Estimates for ideal, clean interfaces

Pmmn Ag<sub>3</sub>Sn(100)/Pnnm copper diselenide (010) stack by ML-r2SCAN+rVV10 → work of separation (WoS) 0.9 J m⁻²
Fd-3m ZrW<sub>2</sub>(111)/Fm-3m Co<sub>2</sub>MnSi(111) stack by ML-r2SCAN+rVV10 → work of separation (WoS) 5.1 J m⁻²
Fm-3m PtIn<sub>2</sub>(111)/C2/m Ga<sub>4</sub>GeO<sub>8</sub>(20-1) stack by ML-r2SCAN+rVV10 (remark: this method failed a lab check: work of separation) → work of separation (WoS) 0.7 J m⁻²
P-6m2 tungsten carbide (10-10)/F-43m cadmium sulfide (111)B stack by ML-r2SCAN+rVV10 (remark: this method failed a lab check: work of separation) → work of separation (WoS) 0.8 J m⁻²
rhombohedral trifluoride-type aluminum fluoride (10−10)/zinc(0001) interface by ML-r2SCAN+rVV10 (remark: this method failed a lab check: a work of adhesion's change between two substrates) → interfacial cleavage energy 0.2 J m⁻²
CrB-type tantalum monoboride (111)/CuPd(110) interface by ML-r2SCAN+rVV10 (remark: this method has passed no lab check, and failed one on pairs that react) → interfacial cleavage energy 4.1 J m⁻²
Fm-3m thorium mononitride (100)/Pm-3m TmIn<sub>3</sub>(100) stack by ML-r2SCAN+rVV10 → work of separation (WoS) 1.8 J m⁻²
P2<sub>1</sub>/m Nb<sub>2</sub>Se<sub>3</sub>(10-1)/Fm-3m niobium nitride (100) stack by ML-r2SCAN+rVV10 → work of separation (WoS) 1.2 J m⁻²
P63/mmc NiAs(10-11) on Fm-3m Au(110) by ML-r2SCAN+rVV10 → work of separation (WoS) 2.2 J m⁻²
P-6m2 tungsten carbide (11-20)/P4/mbm Nb<sub>3</sub>Si<sub>2</sub>(111) stack by ML-r2SCAN+rVV10 → work of separation (WoS) 4.6 J m⁻²
R-3m strontium orthovanadate (01-12)/R3c BiAlO<sub>3</sub>(11-20) stack by ML-r2SCAN+rVV10 → work of separation (WoS) 1.7 J m⁻²
Pm-3m ruthenium aluminide (100)/I-42d zinc germanium phosphide (110) stack by ML-r2SCAN+rVV10 (remark: this method failed a lab check: work of separation) → work of separation (WoS) 4.5 J m⁻²